ML-DFT (r2SCAN) gives the Ca6TiO8 (102) surface [No. 69] an ionization potential of 4.4 eV.

ML-DFT (r2SCAN) predicts that the CsRhGeSeS3 (0001) surface [No. 148] has an ionization potential of 4.0 eV.

ML-r2SCAN+rVV10 predicts that the (100) surface of As2TeS5 [Cmcm] has an ionization potential of 5.6 eV.

ML-DFT (r2SCAN) predicts that the RuP3O9 (1-11) surface [No. 2] has an ionization potential of 6.9 eV.

ML-r2SCAN+U+rVV10 gives the (101) surface of CuP2O6 [P-1] an ionization potential of 8.3 eV.

ML-DFT (r2SCAN) gives the (001) surface of KNaMg2Si4O10Cl2 [C2/m] an ionization potential of 6.8 eV.

ML-DFT (r2SCAN) gives the perovskite terbium manganite (100) surface (remark: 4f levels left out) an ionization potential of 4.7 eV.

ML-DFT (r2SCAN) predicts that the AgInTeSe (011) surface [No. 24] has an ionization potential of 5.6 eV.

ML-DFT (r2SCAN) predicts that the LaHSe (30-31) surface [No. 194] has an ionization potential of 5.0 eV.

ML-r2SCAN+rVV10 predicts that the (111) surface of Rb2CdBr6 [Fm-3m] has an ionization potential of 6.4 eV.

ML-r2SCAN+rVV10 predicts that the TlCsSc2S4 (100) surface [No. 10] has an ionization potential of 3.3 eV.

ML-r2SCAN+rVV10 predicts that the C14H17ClN2 (010) surface [No. 2] has an ionization potential of 5.5 eV.

ML-DFT (r2SCAN) gives the (100) surface of LaF3 [P4/nbm] an ionization potential of 8.9 eV.

ML-DFT (r2SCAN) predicts that the Mg2FeTaO6 (110) surface [No. 11] has an ionization potential of 5.9 eV.

ML-DFT (r2SCAN) predicts that the ScCa4C2N (103) surface [No. 11] has an ionization potential of 2.4 eV.

ML-DFT (r2SCAN) gives the (02-21) surface of PaTlBi6O12 [P32] an ionization potential of 5.0 eV.

ML-DFT (r2SCAN) predicts that the MnAlBO4 (101) surface [No. 62] has an ionization potential of 4.4 eV.

ML-DFT (r2SCAN) predicts that the Al8C3N4 (111) surface [No. 15] has an ionization potential of 3.9 eV.

ML-DFT (r2SCAN) gives the lanthanum tungsten nitride (110) surface [No. 15] an ionization potential of 4.9 eV.

ML-r2SCAN+rVV10 predicts that the Nd3NS3 (100) surface [No. 62] (remark: 4f levels left out) has an ionization potential of 5.1 eV.

ML-r2SCAN+rVV10 gives the Cs8Br3Cl4F (31-6) surface [No. 12] an ionization potential of 5.5 eV.

ML-DFT (r2SCAN) gives the NaYBr4 (100) surface [No. 10] an ionization potential of 7.5 eV.

ML-DFT-PBEsol predicts that the CaAlTiN3 (010) surface [No. 9] has an ionization potential of 4.1 eV.

ML-r2SCAN+rVV10 gives the (11-21) surface of BaCa2Y6O12 [P-6] an ionization potential of 4.8 eV.

ML-r2SCAN+rVV10 gives the (100) surface of Sb2Se2O7 [Imm2] an ionization potential of 6.2 eV.

ML-r2SCAN+rVV10 predicts that the Zn4Be12PoSe15 (010) surface [No. 8] has an ionization potential of 5.7 eV.

ML-DFT (r2SCAN) gives the Zn3Ti4W3O20 (010) surface [No. 13] an ionization potential of 7.5 eV.

ML-DFT (r2SCAN) gives the NaBeN (001) surface [No. 129] an ionization potential of 1.5 eV.

ML-r2SCAN+U predicts that the BaAlFeTiO6 (110) surface [No. 26] has an ionization potential of 5.3 eV.

ML-r2SCAN+rVV10 gives the (001) surface of LiCa4YMg2S8 [C2/m] an ionization potential of 5.3 eV.

ML-DFT (r2SCAN) predicts that the Ca3InSbN2 (20-21) surface [No. 194] has an ionization potential of 3.4 eV.

ML-DFT (r2SCAN) gives the (001) surface of AgOCN [Pnnm] an ionization potential of 6.1 eV.